ML-HSE06+SOC predicts that Al0.625Ga0.375As0.125P0.875/GaAs0.5625Sb0.4375 on In0.25Ga0.75As(001) (remark: this method failed a lab check) has a valence band offset of the first layer with respect to the second layer of -1.0 eV.
ML-r2SCAN predicts that the (100) surface of Ta2Bi2O [Cmmm] has a work function Φ of 4.0 eV.
ML-r2SCAN with HSE06 band edges gives the Cl_{O} defect in Hf₃Ca₄O₁₀ [I4/mmm] (in the growth that favours it most) (remark: further charges may be stable) a midgap formation energy of -0.1 eV.
ML-r2SCAN+rVV10 gives the (1-31) surface of CuIn2Se3S [P1] a work function Φ of 5.7 eV.
ML-r2SCAN with HSE06 band edges predicts that the F_{O} defect in ScAu₃O₆ [P1̄] (remark: further charges may be stable) has a trap level Et − Ev (0/1-) of 2.2 eV.
ML-r2SCAN with HSE06 band edges gives the C_{N} defect in MgGeN₂ [Pna2₁] (remark: further charges may be stable) a trap level Et − Ev (1+/0) of 0.6 eV.
ML-r2SCAN+rVV10 gives glassy tin indium gallium oxide (Sn₀.₄₅In₀.₄₃Ga₀.₁₂O₁.₇₂₅) (remark: a learned potential made the glass) an elastic modulus of 119 GPa.
ML-r2SCAN+rVV10 predicts that Al(001) on BiOCl(001) (matlockite structure) (remark: this method failed a lab check) has a work of separation W_sep of 0.3 J/m².
ML-r2SCAN+rVV10 predicts that glassy As–Te–Se (26 at.% As, 61 at.% Te and 13 at.% Se) (remark: a learned potential made the glass) has a formation energy of 0.1 eV/atom.
ML-r2SCAN gives Zn₈Pt₃ [C2/m] an incompressibility of 151 GPa.
ML-r2SCAN predicts that Co₅Ti₄In [P4/mmm] has an incompressibility of 153 GPa.
ML-r2SCAN predicts that Zr₂Ba₃O₇ [Pmm2] (remark: without LO-TO splitting) has a highest phonon wavenumber at q = 0 (without LO–TO splitting) of 687 1/cm.